* USr₂Tl₃Te₆ (C2/m): ML-HSE06 estimated band gap 1.0 eV
* Pa-3 RuTe2(100) on Cmcm Ta3N5(001): ML-r²SCAN+rVV10 with HSE06 band edges valence offset (film less substrate) -0.1 eV
* Ru(0001) on YTaO4(010) (M′-fergusonite structure): ML-r²SCAN+rVV10 with HSE06 band edges electron barrier 1.3 eV
* Ga (Im-3m), dilute Sn solute: ML-r²SCAN heat of solution from its element 0.7 eV